Surrogate-model predictions

1. HfZrO4 [Pc], complex of a C_Zr substitution and a titanium atom occupying a hafnium site, an ordered alloy: ML-predicted HSE06 complex binding energy for total charge -1 0.42 eV
2. wurtzite AlN [P63mc], Si on Al's site next to Sr on Al's site: ML-HSE06 binding energy evaluated at the conduction band's bottom 0.62 eV
3. cubic Sc2O3 [Ia-3], sulfur at an oxygen site beside sodium substituting for scandium: ML-estimated HSE06 neutral complex dissociation energy 3.6 eV
4. orthorhombic Si2N2O, Cu interstitial paired with a H atom at an interstitial site: ML-estimated HSE06 binding energy evaluated at mid-gap 0.78 eV
5. α-Al2O3, Sb on the Al sublattice directly beside Ga substituting for Al: ML-estimated HSE06 binding energy (positive if they attract) (Ga_Al(-2) + Sb_Al(-2) → Ga_Al–Sb_Al(-4)) -0.44 eV
6. 4H-SiC, Sb atom occupying a Si site beside S on the C site: ML-estimated HSE06 complex binding energy for total charge +3 -1.49 eV
7. monoclinic HfO2, interstitial O atom directly beside a single Be atom replacing Hf: surrogate HSE06 binding energy (positive if they attract) (between neutral defects) 1.93 eV
8. bixbyite In2O3, 1NN complex of an interstitial C atom with the Zr_In substitutional defect: ML-estimated HSE06 binding energy (positive if they attract) (Zr_In(+1) + C_i(0) → Zr_In–C_i(+1)) 0.33 eV
9. hexagonal La2O3 [P-3m1], Cu on La's site next to Se on O's site: estimated HSE06 pair binding energy at total charge +6 2.87 eV
10. monoclinic ZrO2, single Sc atom replacing Zr directly beside one K atom in place of a host Zr atom: ML-HSE06 binding energy (positive if they attract) (between neutral defects) 1.35 eV
11. diamond-cubic Ge, 1NN complex of a single As atom replacing Ge with a single Na interstitial: surrogate HSE06 pair binding energy (As_Ge(+1) + Na_i(+1) + 2 e⁻ → As_Ge–Na_i(0)) 0.11 eV
12. zinc-blende ZnTe, nearest-neighbour pair of the Ga-on-Zn substitution and substitutional Y on the Zn site: ML-predicted HSE06 energy lowering upon pairing, Ga_Zn(-1) + Y_Zn(+1) → Ga_Zn–Y_Zn(0) 0.49 eV
13. wurtzite GaN, 1NN complex of Mo at a site normally held by Ga with the Hf_Ga substitutional defect: ML-estimated HSE06 binding energy of the neutral pair 0.34 eV
14. α-quartz SiO2, Ge at a Si site beside Cd substituting for Si: ML-estimated HSE06 fixed-charge binding energy (q = -1) 0.11 eV
15. cuprite (Cu2O), As replacing O complexed with vanadium at an interstitial site: ML-estimated hybrid DFT (HSE06) binding energy (positive if they attract) (Fermi level at mid-gap) 1.66 eV
16. cubic ZnSe, Ni atom at an interstitial site beside Ta at a Zn site: surrogate HSE06 binding energy (positive if they attract) (Fermi level at mid-gap) 0.22 eV
17. zinc-blende AlAs, one Ge atom in place of a host Al atom and a single Ni interstitial side by side: surrogate HSE06 complex binding energy for total charge +2 -0.38 eV
18. beta-Ga2O3, nearest-neighbor pair of substitutional Cd on the Ga sublattice and Be on the Ga site: estimated HSE06 binding energy (positive if they attract) (Be_Ga(0) + Cd_Ga(+1) → Be_Ga–Cd_Ga(+1)) 0.78 eV
19. fluorite CeO2, single La atom replacing Ce and La at a site normally held by Ce side by side: surrogate HSE06 binding energy (positive if they attract) (La_Ce(0) + La_Ce(0) → La_Ce–La_Ce(0)) 0.83 eV
20. bixbyite Y2O3, substitutional Y on the O site immediately neighbouring C substituting for O: estimated HSE06 association energy for C_O(-1) + Y_O(0) → C_O–Y_O(-1) 2.7 eV
21. cubic BAs [F-43m], nearest-neighbor pair of a Ni interstitial and a Ga_As substitution: surrogate HSE06 binding energy (attraction positive) for Ga_As(0) + Ni_i(0) → Ga_As–Ni_i(0) 0.54 eV
22. InGaZnO4 [P2/m], Ge on Ga's site next to interstitial H, an ordered alloy: estimated HSE06 charge-conserving binding energy for Ge_Ga(+1) + H_i(+1) → Ge_Ga–H_i(+2) -0.33 eV
23. 2H-MoS2 [P63/mmc], Ca_Mo-O_i complex: estimated HSE06 stabilization energy of the pair in Ca_Mo(-2) + O_i(0) → Ca_Mo–O_i(-2) 0.28 eV
24. zinc-blende SiGe, Mg substituting for Ge next to an O interstitial, an ordered alloy: ML-predicted HSE06 binding energy (positive if they attract) (Mg_Ge(0) + O_i(0) → Mg_Ge–O_i(0)) 1.39 eV